Machine-learning estimates, not calculations

R3c BiAlO3(11-20) on P3121 Te(10-10)
functional: estimated r2SCAN+rVV10
work of separation: 0.28 J/m²

P6₃/mmc CuScO₂(112̄2) with an Amm2 BaTiO₃(100) overlayer
functional: estimated r2SCAN+rVV10
work of separation: 2.31 J/m²

I4̄2d MgGeAs₂(100) with a R3̄m LaCuO₂(011̄2) overlayer
functional: estimated r2SCAN+rVV10
work of separation: 1.06 J/m²

R3̄m RbHoO₂(0001) with an I4/mcm Mo₅Si₃(101) overlayer
functional: estimated r2SCAN+rVV10
remark: this method failed a lab check: work of separation
work of separation: 0.46 J/m²

Cmcm YGe(111) on P42/mnm RuO2(101)
functional: estimated r2SCAN+rVV10
work of separation: 3.03 J/m²

Pm3̄m PrMg(100) with an I4/mcm CoSn₂(110) overlayer
functional: estimated r2SCAN+rVV10
work of separation: 2.78 J/m²

Fm3̄m K₂Te(111) with a C2/m TaTe₂(201̄) overlayer
functional: estimated r2SCAN+rVV10
remark: this method failed a lab check: work of separation
work of separation: 0.32 J/m²

I41md NbP(001) on I4/mcm CuAl2(110)
functional: estimated r2SCAN+rVV10
work of separation: 3.74 J/m²

Pb(111)/rutile-structured TiO₂(110) interface
functional: estimated r2SCAN+rVV10
remark: this method failed a lab check: a work of adhesion's change between two substrates
work of separation: 0.73 J/m²

I4/mmm Ba₂ZrS₄(110) with a Pm3̄m YAg(110) overlayer
functional: estimated r2SCAN+rVV10
remark: this method failed a lab check: work of separation
work of separation: 1.44 J/m²

P6₃/mmc MoS₂(0001) with an I4/mmm Sr₄As₂O(101) overlayer
functional: estimated r2SCAN+rVV10
work of separation: 0.67 J/m²

I4̄2d CaGeN₂(001) with a P6/mmm NbAu₂(112̄0) overlayer
functional: estimated r2SCAN+rVV10
remark: this method failed a lab check: work of separation
work of separation: 2.54 J/m²